A fitted model's guesses for materials that may not exist (not calculations):

[ML-r²SCAN] wolfram (W), isolated Nb impurity: solution energy E_sol (elemental solute reference) = -0.31 eV